triclinic RbH₃P₂O₆ in P1̄, triclinic / ML-r²SCAN / effective mass of a hole (m*h): 15.2 m_e
rhombohedral ZrNaSe₂ in R3̄m, rhombohedral / ML-GGA-PBEsol / shear modulus μ: 32.9 GPa
rhombohedral Sn₃YSe₄ in R3̄m, rhombohedral / ML-GGA-PBEsol / electrical resistivity at 300 K: 95 μΩ-cm
cubic AlZn in P2₁3, cubic, Al–Zn exchange defect, charge: 0 / ML-r²SCAN / defect formation energy E_form of a closely spaced antisite pair: 0.20 eV
crystalline Zn₃CrN₄ in contact with a-HfSiO₄ / ML-r²SCAN (remark: a learned potential made the glass) / work of separation with slabs frozen at the interface geometry: 1.27 J/m^2
orthorhombic WLu₂O₆ in P2₁2₁2₁, orthorhombic, point defect B_{O} / ML-HSE (remark: further charges may be stable) / (−/0) CTL above the VBM: 3.86 eV
monoclinic CdMgTe₂ in Cm, monoclinic, point defect V_{Mg} / ML-HSE (remark: further charges may be stable) / (−/0) CTL above the VBM: 0.76 eV
AlAs0.875Sb0.125/GaAs0.25P0.6875Sb0.0625 on AlAs0.875Sb0.125(001) / ML-HSE06 + spin-orbit coupling (remark: this method failed a lab check) / valence band offset (AlAs₀.₈₇₅Sb₀.₁₂₅ relative to GaAs₀.₂₅P₀.₆₈₇₅Sb₀.₀₆₂₅): -0.34 eV
C27H27NO4 in P1 / ML-r2SCAN+rVV10 / CBM effective mass: 10.0 m_e
rutile-type cobalt dioxide / ML-r²SCAN / Drude plasma energy ħΩ_p: 2.35 eV
cubic Co₆Ta₂B in Fm3̄m, cubic / ML-r²SCAN / estimated bandgap: 0.00 eV
junction between Ga₀.₄₃₇₅In₀.₅₆₂₅P and Al₀.₅₆₂₅Ga₀.₄₃₇₅As₀.₆₈₇₅Sb₀.₃₁₂₅ grown on GaAs(001) / ML-HSE06 + spin-orbit coupling (remark: this method failed a lab check) / valence band offset (In₀.₅₆₂₅Ga₀.₄₃₇₅P relative to Al₀.₅₆₂₅Ga₀.₄₃₇₅As₀.₆₈₇₅Sb₀.₃₁₂₅): -0.69 eV
ruthenium aluminide (110) on lithiophosphate-structured lithium phosphate (010) / ML-r2SCAN+rVV10 with HSE06 band edges / n-type Schottky barrier height: 4.10 eV
tetragonal Cd₃Mg₂S₅ in I4̄m2, tetragonal, point defect V_{S}, in the growth that favours it most / ML-r2SCAN+rVV10 with HSE06 band edges (remark: further charges may be stable) / defect formation energy at mid-gap: 1.50 eV
strontium in contact with a-SiO₂ / ML-r²SCAN (remark: a learned potential made the glass; this method failed a lab check) / EWF: 2.86 eV
tetragonal InAc₄Ta₅ in P4/mmm, tetragonal / ML-r²SCAN / estimated bandgap: 0.00 eV
orthorhombic Hg₂Ni₁₁In₂Ta₄Sc₄Hf₉ in Cmcm, orthorhombic, (010)-oriented surface / ML-r²SCAN / work function φ: 4.10 eV
tetragonal AgCsO in I4/mmm, tetragonal, point defect N_{O} / ML-r2SCAN+rVV10 with HSE06 band edges (remark: further charges may be stable) / (−/0) CTL above the VBM: 2.33 eV
monoclinic C₂O₂N₂Br₂ in P2₁/c, monoclinic / ML-r²SCAN / effective mass of a hole (m*h): 5.6 m_e
GaAs0.5Sb0.5/MgSe0.4375Te0.5625 on ZnTe(001) / ML-HSE06 + spin-orbit coupling (remark: this method failed a lab check) / valence band offset (GaAs₀.₅Sb₀.₅ relative to MgSe₀.₄₃₇₅Te₀.₅₆₂₅): 1.41 eV
junction between MgSe₀.₆₈₇₅S₀.₃₁₂₅ and Hg₀.₅Zn₀.₂₅Mg₀.₂₅Se grown on GaAs(001) / ML-HSE06 + spin-orbit coupling (remark: this method failed a lab check) / conduction band offset (Hg₀.₅Zn₀.₂₅Mg₀.₂₅Se relative to MgS₀.₃₁₂₅Se₀.₆₈₇₅): -1.44 eV
orthorhombic CaRa₂Cl₆ in Immm, orthorhombic / ML-r2SCAN+rVV10 / CBM effective mass: 0.58 m_e
crystalline CuZrN2 on amorphous HfO2 / ML-r²SCAN (remark: a learned potential made the glass) / work of separation with slabs frozen at the interface geometry: 2.24 J/m^2
junction between Ca₀.₅Sr₀.₅TiO₃ and lanthanum gallate grown on CaTiO₃(001) / an ML model of a dielectric-dependent hybrid + spin-orbit coupling (remark: this method failed a lab check) / valence band offset (Sr₀.₅Ca₀.₅TiO₃ relative to LaGaO₃): 0.26 eV